Values estimated by a neural network for possibly hypothetical materials (not calculations).

ML-r²SCAN run on cubic Na-Ir-Pt-Ga compound Na₄IrPt₆Ga₆ (space group Im3̄m, No. 229) finished: reflectance (633 nm) = 58.3 %
ML-r²SCAN+rVV10 run on monoclinic AuOSe (space group P2/c, No. 13) finished: reflectance (633 nm) = 40.0 %
ML-r²SCAN run on tetragonal La-Pd-Au-In compound LaPdAuIn₂ (space group P4/nmm, No. 129) finished: reflectance (633 nm) = 60.7 %
ML-r²SCAN run on cubic strontium tin ruthenium oxide (Sr₂SnRuO₆) (space group Fm3̄m, No. 225) finished: reflectance (633 nm) = 14.9 %
ML-r²SCAN+U run on CrIrO4 (space group Cmmm) finished: reflectance (633 nm) = 21.0 %
ML-r²SCAN run on monoclinic Ba₂Be₂Pd₁₆SeS (space group Cm, No. 8) finished: reflectance (633 nm) = 52.9 %
ML-r²SCAN run on tetragonal Ho-Rh-Sn compound HoRhSn (space group P4/nmm, No. 129) finished: reflectance (633 nm) = 45.5 %
ML-r²SCAN run on orthorhombic Sr-Cu-Zn compound SrCu₂Zn₁₀ (space group Fmmm, No. 69) finished: reflectance (633 nm) = 72.3 %
ML-r²SCAN+rVV10 run on rhombohedral Mg-Ca-Ni-Zn compound MgCaNiZn (space group R3m, No. 160) finished: reflectance (633 nm) = 62.3 %
ML-r²SCAN run on Hf2AuBi (space group P21/m) finished: reflectance (633 nm) = 48.3 %
ML-r²SCAN run on La2MnPt3Zn4 (space group I-4m2) finished: reflectance (633 nm) = 58.8 %
ML-r²SCAN run on monoclinic Ba-Mg-Al-Ir compound Ba₈Mg₉AlIr₆ (space group C2/m, No. 12) finished: reflectance (633 nm) = 49.3 %
ML-r²SCAN run on Sr2CaGa2 (space group R-3m) finished: reflectance (633 nm) = 52.1 %
ML-r²SCAN run on tetragonal Pd₇SiSb₂Te₂ (space group I4/mmm, No. 139) finished: reflectance (633 nm) = 69.6 %
ML-r²SCAN run on monoclinic Sr-Mn-Zn-Ni compound SrMnZn₁₀Ni₂ (space group Pm, No. 6) finished: reflectance (633 nm) = 64.3 %
ML-r²SCAN run on Bi5Zn (space group Cmmm) finished: reflectance (633 nm) = 77.6 %
ML-r²SCAN run on LaPdAgZn (space group R3m) finished: reflectance (633 nm) = 60.4 %
ML-r²SCAN run on hexagonal manganese cobalt silicide (Mn₂CoSi₃) (space group P6₃/mcm, No. 193) finished: reflectance (633 nm) = 47.8 %
ML-r²SCAN run on orthorhombic La-Y-Pt compound LaY₂Pt₄ (space group Immm, No. 71) finished: reflectance (633 nm) = 43.6 %
ML-r²SCAN run on tetragonal Ni-Zr-Zn compound NiZr₂Zn (space group P4/mmm, No. 123) finished: reflectance (633 nm) = 54.0 %
ML-r²SCAN run on LaMgZr2 (space group Pmm2) finished: reflectance (633 nm) = 64.2 %
ML-r²SCAN run on La3Mo4Al4 (space group Immm) finished: reflectance (633 nm) = 58.0 %
ML-r²SCAN run on trigonal strontium zinc silver phosphide (Sr₂Zn₂AgP₃) (space group P3̄m1, No. 164) finished: reflectance (633 nm) = 34.6 %
ML-r²SCAN run on rhombohedral Ba₂Mg₄₂Mn₃Ni₆Sb (space group R3̄m, No. 166) finished: reflectance (633 nm) = 69.6 %